Calculated results with some random noise added

α-quartz SiO2 in P3221, P on Si's site next to Zr on Si's site
functional: approximate HSE06
binding energy (positive if they attract) (P_Si(+1) + Zr_Si(0) → P_Si–Zr_Si(+1)): 0.42 eV

wurtzite AlN in P63mc, 1NN complex of a vacancy left by a missing Al atom with substitutional B on the Al site
functional: approximate HSE06
remark: B_Al–v_Al can rearrange into a lower defect
distance of the -2/-3 level below the conduction band: 2.21 eV

wurtzite GaN, Ca_Ga-Sn_Ga pair
functional: approximate HSE06
binding energy when E_F lies at mid-gap: 0.06 eV

monoclinic HfO2 in P21/c, C replacing an O atom paired with Ca at a Hf site
functional: approximate HSE06
binding energy evaluated at mid-gap: 2.68 eV

wurtzite ZnO, complex of S occupying one O site and a single Na atom replacing Zn at nearest-neighbour separation
functional: approximate HSE06
thermodynamic charge transition level (+3/+1) from the valence band: 0.7 eV

Sc2O3, diffusing Co interstitials in charge state +3, bixbyite
functional: approximate HSE06
remark: r2SCAN's barrier changed by -0.30 eV from the smaller supercell to the larger, so it may not be converged in the cell's size; At the highest saddle the closed shell isn't the lowest electronic state; If the spin changes on the way, to 2 unpaired electrons, the barrier in r2SCAN in the smaller cell could be as low as 2.16 eV; If the spin changes on the way, to 4 unpaired electrons, the barrier in r2SCAN could be as low as 2.07 eV; If the spin changes on the way, to 4 unpaired electrons, the barrier in HSE06 could be as low as 1.94 eV
activation energy for migration (in all three dimensions): 2.59 eV

HfZrO4 in Pc, V_O defect and a vacant O site on neighbouring sites, an ordered alloy
functional: approximate HSE06
binding energy for v_O(+2) + v_O(+2) → v_O–v_O(+4): -0.38 eV

zinc-blende GaAs in F-43m, As vacancy beside Se on the As site
functional: approximate HSE06
remark: Se_As–v_As(-2) can rearrange into a lower defect; Se_As–v_As can rearrange into a lower defect; v_As can rearrange into a lower defect
binding energy associated with Se_As(+1) + v_As(-1) + 2 e⁻ → Se_As–v_As(-2): 1.01 eV

SiGe, ordered as zinc blende (the real alloy is random), one H atom in an interstitial position and a vacant Si site side by side
functional: approximate HSE06
binding energy (positive if they attract) (v_Si(-1) + H_i(-1) → v_Si–H_i(-2)): 1.94 eV

Pt, Pt-site Zr with an adjacent Pt vacancy, fcc
functional: approximate r2SCAN
kinetic barrier to long-range diffusion (in all three dimensions): 0.93 eV

4H-SiC, one S atom in place of a host C atom with Ga at a site normally held by Si as its nearest neighbour
functional: approximate HSE06
pair binding energy for a Fermi level at the conduction band's bottom: 0.75 eV

β-Ga2O3, first-neighbour pair formed by the In-on-Ga substitution and S at a site normally held by O
functional: approximate HSE06
association energy for In_Ga(0) + S_O(+2) → In_Ga–S_O(+2): -0.12 eV

fluorite CaF2, Y_Ca-V_F pair
functional: approximate HSE06
binding energy evaluated at mid-gap: -0.59 eV

BAs in F-43m, interstitial Zr diffusion, zinc-blende, charge 0
functional: approximate r2SCAN
migration energy (in all three dimensions): 2.86 eV

cubic Y2O3, single Y vacancy and a single Ca atom replacing Y side by side
functional: approximate HSE06
remark: the host may rearrange around Ca_Y–v_Y(0); the host may rearrange around v_Y(+1)
energy gain upon Ca_Y(-1) + v_Y(+1) → Ca_Y–v_Y(0): 0.84 eV

hexagonal La2O3, N_O bound to a nearest-neighbour O vacancy carrying total charge +1
functional: approximate r2SCAN
migration barrier (within the (0 0 1) plane): 0.71 eV

zircon, ZrSiO4, V_Si defect adjacent to the H interstitial
functional: approximate HSE06
remark: v_Si can rearrange into a lower defect
binding energy at E_F = the host's own trapped electron's level: 0.76 eV

rhombohedral LiTaO3, +4 state of Hf(i)
functional: approximate r2SCAN
kinetic barrier to long-range diffusion (within the (0 0 1) plane): 4.51 eV

2H-WSe2, single Cl atom replacing Se and substitutional O on the Se site side by side
functional: approximate HSE06
binding energy (positive if they attract) (between neutral defects): 0.87 eV

monoclinic ZrO2, one Mg atom in place of a host Zr atom as a nearest neighbour of Si substituting for Zr
functional: approximate HSE06
remark: the host may rearrange around Mg_Zr–Si_Zr(+1); a lower state of Mg_Zr–Si_Zr(+1) may be missing
pair binding energy at total charge +1: 0.83 eV

β-Si3N4, Mg substituting for Si
functional: approximate HSE06
-1/-2 level below the conduction band minimum: 4.3 eV

α-Ge, O at an interstitial site directly beside a single N atom replacing Ge
functional: approximate HSE06
charge-conserving binding energy for N_Ge(+1) + O_i(0) → N_Ge–O_i(+1): 0.92 eV

In2O3 in Ia-3, Ru_int^+2, bixbyite
functional: approximate r2SCAN
remark: At the highest saddle the closed shell isn't the lowest electronic state; If the spin changes on the way, to 2 unpaired electrons, the barrier in r2SCAN could be as low as 2.16 eV
migration barrier (in all three dimensions): 3 eV

garnet Y3Al5O12, Cu on interstitial sites with charge +2, unpaired electrons: 1
functional: approximate HSE06
diffusion barrier (along [1 -1 -1]): 0.94 eV

diamond cubic Si, In_Si-Ni_i pair
functional: approximate HSE06
energy released by the reaction In_Si(0) + Ni_i(0) + h⁺ → In_Si–Ni_i(+1): 0.57 eV

α-Al2O3, C at a site normally held by Al immediately neighbouring the Ti-on-Al substitution
functional: approximate HSE06
remark: C_Al–Ti_Al(0) has rearranged away from the named sites; C_Al–Ti_Al(-1) has rearranged away from the named sites
0/-1 charge-state transition energy above the VBM: 4.86 eV

InGaZnO4 in P2/m, vacancy left by a missing O atom immediately neighbouring the V_Ga defect, an ordered alloy
functional: approximate HSE06
remark: v_Ga(-2) can rearrange into a lower defect; v_Ga can rearrange into a lower defect
binding energy of the pair in charge state 0: 2.54 eV

quartz-type GeO2, Hf atom occupying a Ge site next to Hf in place of one Ge atom
functional: approximate HSE06
binding energy of the complex formed via Hf_Ge(0) + Hf_Ge(0) → Hf_Ge–Hf_Ge(0): -0.06 eV

In0.5Ga0.5As, with In and Ga in alternate (001) planes (the real alloy is mostly random), diffusing Ca interstitials carrying total charge +2
functional: approximate HSE06
migration energy (within the (0 0 1) plane): 1.49 eV

cubic BN, C on N's site next to O on N's site
functional: approximate HSE06
binding energy of the complex formed via C_N(0) + O_N(+1) → C_N–O_N(+1): -0.04 eV

rock-salt MgO, Ga substituting for Mg beside Ga in place of one Mg atom
functional: approximate HSE06
binding energy (positive if they attract) (Ga_Mg(-1) + Ga_Mg(-1) → Ga_Mg–Ga_Mg(-2)): 0.39 eV

zinc-blende ZnSe, complex of an Al_Zn substitution and a H_i interstitial
functional: approximate HSE06
complex binding energy, Al_Zn(+1) + H_i(-1) → Al_Zn–H_i(0): 1.08 eV